| compound | symmetry | case | functional | remark | result |
|---|---|---|---|---|---|
| ZrHf₇S₁₆ | P1̄ | aluminum on the zirconium site, under the most favorable growth conditions for the defect | ML-r2SCAN with HSE06 band edges | further charges may be stable | formation energy ΔE_f with the Fermi level at the center of the bandgap 0.96 eV |
| CoP₂ | P2₁/c | germanium on the phosphorus site, under the most favorable growth conditions for the defect | ML-r2SCAN with HSE06 band edges | further charges may be stable | formation energy ΔE_f with the Fermi level at the center of the bandgap 0.70 eV |
| SnBeCu₂Se₄ | I4̄ | sodium interstitial | an ML model of the study of a defect (r2SCAN, against HSE06's band edges) | further charges may be stable | defect formation energy at mid-gap under the most favorable growth conditions 1.65 eV |
| Sr₇SnB₆O₁₈ | R3̄ | tin on the strontium site, under the most favorable growth conditions for the defect | ML-r2SCAN with HSE06 band edges | further charges may be stable | formation energy ΔE_f with the Fermi level at the center of the bandgap 0.71 eV |
| InSe | C2/m | arsenic on the selenium site, under the most favorable growth conditions for the defect | ML-r2SCAN+rVV10 with HSE06 band edges | further charges may be stable | formation energy ΔE_f with the Fermi level at the center of the bandgap 0.74 eV |
| CdMgBaS₃ | P3 | bromine on the sulfur site, under the most favorable growth conditions for the defect | ML-r2SCAN with HSE06 band edges | further charges may be stable | formation energy ΔE_f with the Fermi level at the center of the bandgap 0.15 eV |
| AlCuO₂ | P6₃/mmc | copper on the aluminum site, under the most favorable growth conditions for the defect | ML-r2SCAN with HSE06 band edges | further charges may be stable | formation energy ΔE_f with the Fermi level at the center of the bandgap 0.15 eV |
| SiO2 | C2/c | Al on Si's site, in the growth that favours it most | ML-r2SCAN with HSE06 band edges | further charges may be stable | formation energy ΔE_f with the Fermi level at the center of the bandgap 0.29 eV |